# Properties predicted by machine learning for possibly hypothetical materials

NiISe bilayer; ML-r2SCAN+rVV10 (remark: this method failed a lab check); interlayer separation energy: 0.334 J m-2
YBr3 bilayer; ML-r2SCAN+rVV10 (remark: this method failed a lab check); interlayer separation energy: 0.160 J m-2
Th3RhS8 bilayer; ML-r2SCAN+rVV10 (remark: this method failed a lab check); interlayer separation energy: 0.361 J m-2
Cu3Hf2O6Br2 bilayer; ML-r2SCAN+rVV10 (remark: this method failed a lab check); interlayer separation energy: 0.300 J m-2
AgC2Se2O6F6 bilayer; ML-r2SCAN+rVV10 (remark: this method failed a lab check); interlayer separation energy: 0.195 J m-2
RhNiTe4 bilayer; ML-r2SCAN+rVV10 (remark: this method failed a lab check); interlayer separation energy: 0.743 J m-2
TiGeTe bilayer; ML-r2SCAN+rVV10 (remark: this method failed a lab check); interlayer separation energy: 0.462 J m-2
ZrTe2I2 bilayer; ML-r2SCAN+rVV10 (remark: this method failed a lab check); interlayer separation energy: 0.231 J m-2
bilayer TcGa2Se4; ML-r2SCAN+rVV10 (remark: this method failed a lab check); interlayer separation energy: 0.276 J m-2
AlTe bilayer; ML-r2SCAN+rVV10 (remark: this method failed a lab check); interlayer separation energy: 0.215 J m-2
bilayer HfCl2; ML-r2SCAN+rVV10 (remark: this method failed a lab check); interlayer separation energy: 0.256 J m-2
LaOI bilayer; ML-r2SCAN+rVV10 (remark: this method failed a lab check); interlayer separation energy: 0.257 J m-2